# Approximate values from a learned model for possibly hypothetical materials

Task: estimate the ML-r2SCAN+rVV10 and PBEsol+U result for MgMn₃Se₄ (space group P4̄m2, tetragonal).
Answer: low-frequency dielectric constant 8

Q: What does ML-HSE06, on the structure from r2SCAN+U give for Fe₃CrP₄O₁₆ (space group P2/m, monoclinic)?
A: The high-frequency dielectric constant (HSE06) is 3.4.